Q: What does ML-HSE06 hybrid DFT give for Cs2Ba2Gd2SnO9 [I-42d]?
A: The predicted band gap is 3.47 eV.